1. Ge1 Pb3 S1 Te3 in R3m: ML-r²SCAN+rVV10 (remark: without LO-TO splitting) highest-frequency Γ mode without LO–TO splitting 206 cm-1
2. Pd2 Se3 V1 in P2_1/m: ML-HSE06 predicted bandgap energy 0.0 eV
3. HfFe2Ni8 in C2/m: ML-r²SCAN predicted bandgap energy 0.0 eV
4. melt-quenched amorphous 65.2SiO2-12.4Y2O3-22.5TiO2 (mol%): ML-r²SCAN (remark: a learned potential made the glass) predicted E_g (with band tails) 3.4 eV
5. Sm3Au3Bi4 in I-43d, Mg on Sm's site, in the growth that favours it most: ML-r²SCAN+rVV10 with HSE06 band edges (remark: further charges may be stable) formation energy with the Fermi level at midgap 0.9 eV
6. Ge4 O9 Sr1 in P321, temperature: 300: ML-r²SCAN Tr(κ_L)/3 of the isotopically pure material at room temperature (BTE, r2SCAN functional) 1.9 W/mK
7. LaTe in Fm-3m, (100) surface: ML-r²SCAN E_ads(S) from r2SCAN -1.7 eV
8. Cu1 Pt1 in I4/mmm: ML-r²SCAN intraband plasma frequency 6.8 eV
9. Cs4InDySb4 in P21/m: ML-DD-r²SCANH with spin-orbit coupling (remark: 4f levels left out) predicted bandgap energy 1.5 eV
10. melt-quenched amorphous As38Ga20S31Se11: ML-r²SCAN+rVV10 (remark: a learned potential made the glass) elastic modulus 30 GPa
11. tetragonal AlInP2(100) [zincblende (110)]/bcc Cr(111) interface: ML-r²SCAN+rVV10 (remark: this method failed a lab check) work of separation W_sep 2.9 J/m²
12. C17H16O4N2 in C2/c: ML-r²SCAN+rVV10 conduction-band effective mass 7 m_0
13. Cu4 La5 Mg1 in P4/mmm: ML-r²SCAN formation enthalpy -0.1 eV atom⁻¹
14. amorphous Sb37Si6Se40S17: an ML model of a learned potential ρ_mass 4.6 g/cm³
15. Pb2(BO3)Br in P321, Be on B's site, in the growth that favours it most: ML-r²SCAN with HSE06 band edges (remark: further charges may be stable) formation energy with the Fermi level at midgap 0.3 eV
16. monoclinic Gd3BiO3(100) covered by monoclinic Pb2O3(10-1): ML-r²SCAN+rVV10 with HSE06 band edges (remark: 4f levels left out) E_v(Pb2O3) - E_v(Gd3BiO3) -2.3 eV
17. amorphous SiO2/HfO2 stack with a layer of tin oxide: ML-r²SCAN (remark: a learned potential made the glass; this method failed a lab check; the HfO2 is largely crystalline) threshold voltage shift -0.02 V
18. MAX-phase Zr2InN(0001)/cubic BeS(100) stack: ML-r²SCAN+rVV10 with HSE06 band edges (remark: this method failed a lab check) n-type SBH 1.2 eV
19. MgGa2I8 in C2/m, (131) surface: ML-r²SCAN+rVV10 ionization potential (IP) 6.5 eV
20. SiAg2HgSe3S in I-42m, Nb on Si's site: ML-r²SCAN with HSE06 band edges (remark: further charges may be stable) (1+/0) charge transition level above the VBM 0.8 eV
21. amorphous Ta64Ga27Ge9 oxide: ML-r²SCAN+rVV10 (remark: a learned potential made the glass) mass density ρ_m 6.7 g/cm³
22. tungsten dinitride (WN2) in Fd-3m, Pd in an interstitial position: ML-r²SCAN with HSE06 band edges (remark: further charges may be stable) (1+/0) charge transition level above the VBM 1.3 eV
23. Bi1 Ir2 O7 in Pbcn: ML-r²SCAN incompressibility 154 GPa
24. B3 Ba1 O6 Rb1 in P6_322, Ba self-interstitial: ML-HSE06 (remark: further charges may be stable) (1+/0) charge transition level above the VBM 5.2 eV
25. Nb48 Sn15 Te1 in P1: ML-r²SCAN incompressibility 162 GPa
26. Mn3Al9FeGe3Os8 in C2: ML-r²SCAN incompressibility 202 GPa
27. Hf3 K2 Se6 in P-31m: ML-r²SCAN predicted bandgap energy 0.0 eV
28. Na3TbMo2O6 in C2/m: ML-r²SCAN+U conduction-band effective mass 0.8 m_0
29. strontium dioxide (SrO2) in Pnma, N incorporated on the O sublattice: ML-HSE06 (remark: further charges may be stable) (0/1-) charge transition level above the VBM 3.1 eV
30. rhombohedral Ga2O3(10-11) covered by cubic Cs2TeCl6(100): ML-r²SCAN+rVV10 with HSE06 band edges E_v(Cs2TeCl6) - E_v(Ga2O3) 1.9 eV
31. N16H14Zn10 in P-1: ML-r²SCAN+rVV10 incompressibility 38 GPa
32. Im-3m Nb(110) on Pm-3m FeCo(110): ML-r²SCAN+rVV10 (remark: this method failed a lab check) work of separation W_sep 4.8 J/m²